Estimates, from a fitted model

# ML-estimated melting point [K]
GaLu: 1613
Mg6Ag9P7: 1166
IPS: 509
Ag₁₂Nd₂O₁₅Ti₃: 1291
Cl₆Cs₃Tl: 734
AsO: 645
HfTe (Fm-3m, cubic): 2205
Sb₀.₂As₀.₈: 840
Cu₃Dy₁₃Ga₆: 1194
NSbTe: 859
Al₁₇Y₂: 1170
Cu₄Ir: 1272
InSeBr: 910
BVW (Pnma, orthorhombic): 2799
CePd₃Si: 1462
PdCo2: 1593
C₂V: 2381
BaNi₂S₄: 1269
K2.94Rb0.06NdCl6: 960
H₂Pd: 827
Bi₃Tb: 1079
In₉Os₈Yb₂₆: 1187
GaC3Cl9: 283
F₇HgV (P2₁/c, monoclinic): 503
GeCl2 (P21/c): 403
C₃PbH₉ (P4₂/n, tetragonal): 359
GeP₂Rb₂S₆: 779
ZnK(PS3)2: 845
Te2InI: 770
H3LaCl6 (Fm-3m): 510
AsCl₂Cs₂I₃: 701
CaGe₂MgO₆: 1675